ML estimates for possibly hypothetical materials (not simulated directly):

formula	space group	case	method	electron affinity [eV]
ordered Ca₀.₂₅Sr₀.₇₅TiO₃	P4/mmm	(101)-oriented surface, from the bulk band edges	ML-r2SCAN	3.6
Sb₃FeN₆	Cmc2₁	(010)-oriented surface, from the bulk band edges	ML-r2SCAN	4.8
Bi₁₅Ba₈SbO₄₈	P312	(11-22)-oriented surface, from the bulk band edges	ML-HSE06	4.9
Ge2AsN3	Cmc21	(010) surface, from the bulk band edges	ML-HSE06	2.9